# Surrogate-model predictions

Crystal; Theory; Remark; Result
Al0.125In0.875P/In0.5Al0.5As0.375P0.625 heterojunction on In0.75Al0.25As(001); ML-HSE06 + spin-orbit coupling; this method failed a lab check; conduction-band offset (In0.5Al0.5As0.375P0.625 minus In0.875Al0.125P) 0.27 eV
Al0.9375Ga0.0625Sb/In0.8125Al0.1875As on Ge(110); ML-HSE06 + spin-orbit coupling; this method failed a lab check; conduction-band offset (In0.8125Al0.1875As minus Al0.9375Ga0.0625Sb) -0.14 eV
In0.125Al0.875As0.25Sb0.75/In0.4375Al0.5625As0.625Sb0.375 heterojunction on InP(001); ML-HSE06 + spin-orbit coupling; this method failed a lab check; conduction-band offset (In0.4375Al0.5625As0.625Sb0.375 minus In0.125Al0.875As0.25Sb0.75) -0.16 eV
indium arsenide/Ga0.3125In0.6875As heterojunction on InP(110); ML-HSE06 + spin-orbit coupling; this method failed a lab check; conduction-band offset (In0.6875Ga0.3125As minus InAs) 0.03 eV
Si0.03125Ge0.96875/Si0.46875Ge0.53125 on Ge(001); ML-HSE06 + spin-orbit coupling; this method failed a lab check; conduction-band offset (Si0.46875Ge0.53125 minus Si0.03125Ge0.96875) -0.32 eV
In0.5Ga0.5P0.75Sb0.25/Ge0.5Si0.5 heterojunction on GaAs(001); ML-HSE06 + spin-orbit coupling; this method failed a lab check; conduction-band offset (Si0.5Ge0.5 minus In0.5Ga0.5P0.75Sb0.25) -0.29 eV
Al0.125Ga0.875As0.625P0.375/gallium arsenide heterojunction on Si0.25Ge0.75(001); ML-HSE06 + spin-orbit coupling; this method failed a lab check; conduction-band offset (GaAs minus Al0.125Ga0.875As0.625P0.375) -0.23 eV
GaP0.625As0.375/ZnS0.6875Se0.0625Te0.25 heterojunction on InP(001); ML-HSE06 + spin-orbit coupling; this method failed a lab check; conduction-band offset (ZnS0.6875Se0.0625Te0.25 minus GaAs0.375P0.625) 0.16 eV
Al0.625Ga0.375As0.375Sb0.625/In0.3125Al0.6875P0.5625Sb0.4375 on InP(110); ML-HSE06 + spin-orbit coupling; this method failed a lab check; conduction-band offset (In0.3125Al0.6875P0.5625Sb0.4375 minus Al0.625Ga0.375As0.375Sb0.625) -0.13 eV
Al0.75In0.25As/Al0.4375In0.5625Sb heterojunction on InP(001); ML-HSE06 + spin-orbit coupling; this method failed a lab check; conduction-band offset (In0.5625Al0.4375Sb minus In0.25Al0.75As) 0.02 eV
GaSb0.6875As0.3125/In0.1875Al0.6875Ga0.125As heterojunction on GaAs(001); ML-HSE06 + spin-orbit coupling; this method failed a lab check; conduction-band offset (In0.1875Al0.6875Ga0.125As minus GaAs0.3125Sb0.6875) 0.02 eV
gallium antimonide/InSb0.4375P0.5625 heterojunction on Ge(001); ML-HSE06 + spin-orbit coupling; this method failed a lab check; conduction-band offset (InP0.5625Sb0.4375 minus GaSb) -0.43 eV